Predictions of a model fitted to DFT for known or invented materials (not calculations):

ML-HSE06 run on (Ta2O5)0.212(TiO2)0.424(SiO2)0.364 glass (remark: a learned potential made the glass) finished: estimated gap with tail states = 4.42 eV